Machine-learning estimates, not calculations

Q: What does surrogate r²SCAN+rVV10 give for I4/m Nb5Te4(110) on R-3m Bi4Se3(0001)?
A: The W_sep is 0.4 J m-2.